# Estimates from a network trained on simulations for real and hypothetical materials

CuMoO3Br2 (Pnnm) by ML-DFT-HSE06 => predicted band gap E_g 2.16 eV
amorphous Si65La29Al6 oxynitride with 19% N by ML-DFT-r2SCAN (remark: a learned potential made the glass) => static relative permittivity 11.1
cubic GaF3 (110) (Pm-3m, #221) by ML-DFT-r2SCAN => VBM depth below vacuum 10.15 eV
PdBi2 on ZnSe(001) by ML-r2SCAN with HSE06 band edges (remark: this method failed a lab check) => Schottky barrier to the conduction band 1.22 eV